At the ML-r²SCAN level, CsAu(IO3)4 (P1, #1) shows a slope of E_g versus pressure of 7 meV/GPa.
At the ML-r²SCAN level, GdBiF6 (Amm2, #38) shows a slope of E_g versus pressure of 36 meV/GPa.
According to ML-r2SCAN+rVV10, C9H11N3S2 (P-1, #2) has a slope of E_g versus pressure of -94 meV/GPa.
At the ML-r²SCAN level, YAgBi22Al8O48 (P1) shows a slope of E_g versus pressure of -1 meV/GPa.
According to ML-r2SCAN+U, K2CoCl4F2 (C2/m, #12) has a slope of E_g versus pressure of -69 meV/GPa.
According to ML-r2SCAN+rVV10, C4H8HgF4MoN2O4 (P3221) has a slope of E_g versus pressure of -119 meV/GPa.
According to ML-r2SCAN+rVV10, MgMo3O5F10 (I4, #79) has a slope of E_g versus pressure of -17 meV/GPa.
At the ML-r2SCAN+U level, CaMnTi2O6 (R3, #146) shows a slope of E_g versus pressure of -24 meV/GPa.
At the ML-r2SCAN+rVV10 level, BiCsTe2 (P21) shows a slope of E_g versus pressure of -49 meV/GPa.
According to ML-r²SCAN, strontium orthoborate (R-3c, #167) has a slope of E_g versus pressure of 97 meV/GPa.
According to ML-r2SCAN+rVV10, B24H32CuBr4O6 (P-1, #2) has a slope of E_g versus pressure of -30 meV/GPa.
According to ML-r2SCAN+U+rVV10, Rb2MoF7 (Pmn21, #31) has a slope of E_g versus pressure of -10 meV/GPa.
At the ML-r2SCAN+rVV10 level, AgLaSe2 (C2/c, #15) shows a slope of E_g versus pressure of -54 meV/GPa.
According to ML-r2SCAN+rVV10, ordered Mg0.25Zn0.75Te (P-4m2, #115) has a slope of E_g versus pressure of 88 meV/GPa.
At the ML-r2SCAN+rVV10 level, Rb2C8O5F10 (P21/c, #14) shows a slope of E_g versus pressure of -24 meV/GPa.
At the ML-r²SCAN level, Na3Ge2Sb3S9 (I4) shows a slope of E_g versus pressure of -121 meV/GPa.
According to ML-r²SCAN, Sr2ZrSnO6 (C2/m, #12) has a slope of E_g versus pressure of 60 meV/GPa.
At the ML-r²SCAN level, K2CaCr2O8 (R-3m, #166) shows a slope of E_g versus pressure of -5 meV/GPa.
At the ML-r²SCAN level, Ca2FeH6 (Fm-3m) shows a slope of E_g versus pressure of 17 meV/GPa.
According to ML-r²SCAN, TlSTe (P21/m) has a slope of E_g versus pressure of -114 meV/GPa.
At the ML-r²SCAN level, Na3Zn2AuO6 (C2/m, #12) shows a slope of E_g versus pressure of 12 meV/GPa.
At the ML-r2SCAN+rVV10 level, P24H16Cl4Cu2FeN8 (P-1, #2) shows a slope of E_g versus pressure of -4 meV/GPa.
At the ML-r²SCAN level, Y2GeO4(CO3) (P-1) shows a slope of E_g versus pressure of 43 meV/GPa.
According to ML-r²SCAN, Cs2BaCr2O8 (R-3m, #166) has a slope of E_g versus pressure of -3 meV/GPa.
At the ML-r²SCAN level, SrTi(SbO4)2 (C2/m, #12) shows a slope of E_g versus pressure of 28 meV/GPa.
According to ML-r2SCAN+rVV10, K2NaAlSb2 (Pmm2) has a slope of E_g versus pressure of 102 meV/GPa.
According to ML-r2SCAN+U, CoMnGa2O6 (R3) has a slope of E_g versus pressure of 11 meV/GPa.
According to ML-r²SCAN, CaCu2F8 (P4/mcc) has a slope of E_g versus pressure of -37 meV/GPa.
According to ML-r2SCAN+rVV10, dirubidium sulfide (Fm-3m, #225) has a slope of E_g versus pressure of 128 meV/GPa.
At the ML-r²SCAN level, Y3Ti5ON9 (Pbcm, #57) shows a slope of E_g versus pressure of -9 meV/GPa.
At the ML-r2SCAN+U level, Ag7ZnF12 (P-1) shows a slope of E_g versus pressure of -4 meV/GPa.